Zr₆CuIn₂ (space group P6̄2m) was studied in ML-r²SCAN, where its estimated VBM–CBM gap equals 0.0 eV.

BaLaGe3 (space group I-42d) was studied in ML-r²SCAN, where its estimated VBM–CBM gap equals 0.0 eV.